None of the values below was calculated or measured; each is a machine-learned estimate of what the named method would yield. Some random noise has been added.

With estimated r2SCAN meta-GGA, the best-site segregation energy (interface minus semiconductor interior) for the B interstitial in the interfacial region of Mo/Si (110) (remark: an idealized interface) is -3.3 eV.
In this work, the dopant segregation energy (positive if the dopant prefers the semiconductor interior to every interface site) for one Mo atom in an interstitial position at the interface that SiGe (110) forms with ZrSi2 (remark: an idealized interface) at the estimated r2SCAN meta-GGA level is about -2.4 eV.
Estimated r2SCAN meta-GGA | In occupying one Si site at the plane of contact between Pt2Sn3 (relaxed from COD 1522860) and Si (110) (remark: an idealized interface) | dopant segregation energy (best interface site relative to the semiconductor interior, negative if the interface is preferred) | -1.49 eV
The segregation energy obtained with estimated r2SCAN meta-GGA for substitutional S on the Si site at the interface of Ni (fcc) on Si (001) (remark: an idealized interface) is about -2.0 eV.
Estimated r2SCAN meta-GGA predicts the interfacial dopant segregation energy for Cr at an interstitial site at the interface of TiC on Si (111) (remark: an idealized interface) to be about -2.21 eV.
Here the minimum segregation energy (interface minus semiconductor interior, at the most favourable site) for one Zn atom in place of a host Si atom at the SiGe (001) face beneath a layer of ZrC (rock salt) (remark: an idealized interface) is given by estimated r2SCAN meta-GGA as about -1.2 eV.
The estimated r2SCAN meta-GGA result for the segregation energy (minimum dopant energy over interface sites minus its energy within the semiconductor) of Se at a site normally held by Si at the boundary between Si (001) and a film of LaSn3 (relaxed from COD 5910073) (remark: an idealized interface) is -2.5 eV.
Modelling an interface between Pt (fcc) and Ge (110) containing C substituting for Ge (remark: an idealized interface) with estimated r2SCAN meta-GGA, one finds that the best-site segregation energy is -0.9 eV.
We consider substitutional N in the interfacial region of PdAs2/Si (001) (remark: an idealized interface), for which the estimated r2SCAN meta-GGA bulk-to-interface segregation energy is -2.5 eV.
The table lists the estimated r2SCAN meta-GGA dopant segregation energy (best interface site relative to the semiconductor interior, negative if the interface is preferred) for the Ag interstitial at the Si (001) face beneath a layer of La0.8Si0.2O1.6 (remark: an idealized interface; a learned potential made the glass) as -0.3 eV.
If you need the solute segregation energy (energy with the dopant at its preferred interface site less that with it in the semiconductor) for one Ag atom in an interstitial position placed at the ScRh3-on-SiGe (001) interface (remark: an idealized interface), estimated r2SCAN meta-GGA gives -2.3 eV.
In estimated r2SCAN meta-GGA, the interface segregation energy (lowest-energy interface site minus semiconductor bulk site) associated with an extra Co atom between lattice sites located at the Si (001)/V2C boundary (remark: an idealized interface) is about -2.1 eV.
With estimated r2SCAN meta-GGA, the interface segregation energy (referenced to the dopant inside the semiconductor, negative if the best interface site attracts it) for substitutional Sn on the Si site at the SiGe (110) face beneath a layer of TiSi (FeB type) (remark: an idealized interface) is -0.8 eV.
Estimated r2SCAN meta-GGA best-site segregation energy (interface minus semiconductor interior) for one N atom in place of a host Si atom at the interface that Si (001) forms with MgIn (relaxed from COD 1538230) (remark: an idealized interface): -2.6 eV.
Turning to the TiCr2/Si (111) heterointerface hosting an interstitial S atom (remark: an idealized interface), the estimated r2SCAN meta-GGA segregation energy (dopant energy at the best interface site minus that inside the semiconductor) amounts to -1.62 eV.
With the estimated r2SCAN meta-GGA functional, the segregation energy (minimum dopant energy over interface sites minus its energy within the semiconductor) for a single Hf interstitial at the Si (001) face beneath a layer of Pt2Ge (remark: an idealized interface) works out to -2.7 eV.
